Properties predicted by machine learning for real and hypothetical materials

| compound | symmetry | system | theory | remark | result |
|---|---|---|---|---|---|
| NiY2 | Pnnm, orthorhombic | - | ML-r2SCAN | - | bulk resistivity at room temperature 106 μΩ-cm |
| Ti3Au on AlGaAs2(110) | - | - | ML-r2SCAN with HSE06 band edges | this method failed a lab check | ΦBn 0.73 eV |
| amorphous Sb22Ge28Se24Te26 | - | - | ML-r2SCAN+D3 | a learned potential made the glass | predicted bandgap without tail states 1.09 eV |
| Ba2Cu2Ag2HPd16 (021) | Cmm2, orthorhombic | - | ML-PBEsol | - | work function φ 4.17 eV |
| Li2Rh2ZnSc2Si | P-4m2, tetragonal | - | ML-r2SCAN | - | predicted bandgap energy 0.00 eV |
| Ti(0001) contact to single-layer PtSe2 | - | - | ML-r2SCAN+rVV10 | - | ideal work of separation (unrelaxed) 3.93 J/m2 |
| AgBiP2Se6 | R-3, rhombohedral | - | ML-r2SCAN+rVV10 | - | Tr(κL)/3 of the isotopically pure material at room temperature (BTE, r2SCAN functional) 0.53 W/m·K |
| amorphous Al0.9Mg0.1O1.05N0.26 on 4H-SiC | - | - | ML-r2SCAN with hybrid band edges | a learned potential made the glass; this method failed a lab check | conduction-band edge of Al0.9Mg0.1O1.05N0.26 above that of 4H-SiC 0.61 eV |
| CaSnAs2 | I-42d | Ca vacancy | ML-HSE06 | further charges may be stable | (+1/0) level relative to the valence band maximum 0.18 eV |
| Rb3Ag3Bi2 | R-3m | (0001) surface | ML-r2SCAN | - | ionization potential 2.88 eV |
| Ni(111)/aluminium diboride-type ScB2(10−11) stack | - | - | ML-r2SCAN+rVV10 | this method failed a lab check | work of separation 3.90 J/m2 |
| V5HfSb2 | P-4m2, tetragonal | - | ML-r2SCAN | - | K0 153 GPa |